Estimates, from a fitted model

Columns: ML-estimated C12 [GPa]; ML-estimated melting point [K]; ML-estimated Debye temperature θ_D [K]; ML-estimated enthalpy of formation ΔH_f [eV/atom]; ML-estimated volume modulus [GPa]
CeSn2V3 | 67 1669 300 -0.37 98
Hf0.94Sc0.06C0.967 | 103 3898 560 -1.09 240
Sr3Al2Ge3O12 (Ia-3d) | 86 1915 580 -2.90 148
F13K7Y2 | 19.4 1246 310 -3.55 33.6
Y0.8La0.2Ni2B2C (I4/mmm) | 144 1992 500 -0.50 183
BiNiAl | 59 1134 270 -0.25 90
Ti0.22V0.78 | 116 1820 340 -0.05 148
PbCo0.48Nb0.52O3 | 93 1470 320 -1.89 121
Ni0.9Sn0.1 | 120 1544 390 -0.11 182
Pd0.972Au0.028 | 168 1773 270 -0.02 191
K2CoNiF6 | 49.6 1277 440 -2.64 78
Zn0.74La0.027Fe0.153Mg0.08Al2O4 | 167 1994 740 -3.07 210
Tm0.11Ir0.89 | 201 2607 350 -0.28 290
CsKMoO4 | 19.6 1121 210 -2.24 24.7
Cu0.94Au0.06 | 123 1268 320 -0.01 147
Ta0.29Ti0.71 | 104 1755 200 -0.01 117
RbAgCl2 | 19.0 709 160 -1.44 24.3
MoNbAu (Im-3m) | 177 1908 290 -0.10 209
PtC (Fm-3m) | 181 1457 300 0.41 241
Mo0.97W0.03N0.91 | 213 2127 630 -0.48 355
EuPt7 | 156 1997 230 -0.37 208
Rb5Li2Br4Cl3 | 9.8 808 170 -2.08 16.9
FeAl2S4 (iron thioaluminate) | 46.2 1482 370 -1.15 59
SrNi6Pd10 | 110 1578 320 -0.13 161